Surrogate-model predictions

formula	space group	system	method	remark	result
monoclinic HfO2	-	Be_Hf substitution next to a Cu atom at an interstitial site	ML-estimated HSE06	shallow levels aren't counted	0/-1 charge-state transition energy above the VBM 3.13 eV
wurtzite AlN	-	Ge_Al substitutional defect in the first coordination shell of Nb occupying one Al site	estimated HSE06	shallow levels aren't counted	transition level for +3/+2 relative to the VBM 2.41 eV
SrTiO3	-	interstitial H atoms in the -1 charge state, tetragonal	surrogate r2SCAN	-	migration enthalpy 0.88 eV
wurtzite GaN	-	1NN complex of substitutional Li on the Ga site with Ti at a site normally held by Ga	ML-predicted HSE06	-	binding energy (positive if they attract) (Li_Ga(-2) + Ti_Ga(+1) → Li_Ga–Ti_Ga(-1)) 1.26 eV
zinc-blende CdTe	F-43m	complex of one F atom in an interstitial position and the Te monovacancy at nearest-neighbour separation	surrogate HSE06	-	pair binding energy (v_Te(+2) + F_i(-1) → v_Te–F_i(+1)) 1.12 eV
β-Ga2O3	-	V_O vacancy paired with a N atom at an interstitial site	estimated HSE06	-	fixed-charge binding energy for v_O(0) + N_i(-1) → v_O–N_i(-1) 1.18 eV
zinc-blende Si0.5Ge0.5	F-43m, no. 216	vanadium on the Ge site neighboring P on the Ge site, ordered alloy	estimated DFT-HSE06	-	binding energy (P_Ge[+1] + vanadium_Ge[-1] -> (P_Ge–vanadium_Ge)[0], positive if bound) 0.43 eV
α-quartz SiO2	P3221	Sc_Si-H_i pair	surrogate HSE06	-	binding energy of the neutral pair 6.08 eV
InGaAs2	-	Cr_int^0, ordered zinc-blende	ML-r2SCAN	-	migration barrier 0.34 eV
2H-WSe2	-	Ti atom occupying a W site paired with the W vacancy	estimated HSE06	-	binding energy (positive if they attract) (Fermi level at the conduction band's bottom) -0.72 eV
TaN	-	N-site Sn with an adjacent N vacancy, WC-type	estimated r2SCAN	-	activation energy for migration 5.62 eV
TiO2	P42/mnm	interstitially diffusing Re, q = +2, rutile	ML-predicted HSE06	-	migration energy 1.95 eV
cuprite (Cu2O)	-	interstitial Li beside a Zn atom occupying a Cu site	ML-HSE06	-	stabilization energy of the pair in Zn_Cu(+1) + Li_i(+1) → Zn_Cu–Li_i(+2) -0.36 eV
TiN	Fm-3m	H migration by the vacancy mechanism, rock-salt, on Ti's site, paired with a vacancy of Ti	ML-predicted r2SCAN	-	migration barrier 2.64 eV
4H-SiC	-	Al_C-Sc_Si pair	surrogate HSE06	-	pair binding energy at total charge -2 -0.89 eV
fluorite CaF2	-	nearest-neighbor pair of lanthanum substituting for calcium and hafnium substituting for calcium	surrogate HSE06	-	fixed-charge binding energy for Hf_Ca(+2) + La_Ca(+1) → Hf_Ca–La_Ca(+3) -0.56 eV
Si	-	interstitial vanadium atom next to substitutional tin	estimated HSE06 hybrid DFT	shallow levels aren't counted	transition level below conduction band (+2/+1) 0.74 eV
WS2	P63/mmc	mobile interstitial Sb, q = +1, bulk 2H	estimated r2SCAN	-	migration energy 1.17 eV
h-BN	P63/mmc	Hf_B-Zn_B complex	ML-estimated HSE06	-	pair binding energy at total charge -1 0.56 eV
m-ZrO2	-	Ag_Zr-W_Zr complex	ML-estimated HSE06	shallow levels aren't counted	+2/+1 transition level relative to the CBM (downward) 4.65 eV
bixbyite In2O3	-	Ta on In's site next to Zn on In's site	ML-HSE06	-	binding energy evaluated at the host's own trapped hole's level -0.1 eV
quartz-type GeO2	-	+3 state of diffusing B interstitials	ML-estimated HSE06	-	energy barrier for diffusion (excluding formation) 0.82 eV
zircon-type ZrSiO₄	-	migration of the vanadium interstitial, charge state +5	ML-r²SCAN	-	migration barrier 1.07 eV
θ-Al2O3	-	+2 state of Co_i	estimated r2SCAN	-	migration barrier 0.47 eV